ML estimates for known or invented materials (not calculations).

Compound & Symmetry & Method & Electronic polarizability [Å³ per formula unit] \\
\hline
WAlO4 & P-4m2 & ML-HSE06 & 8 \\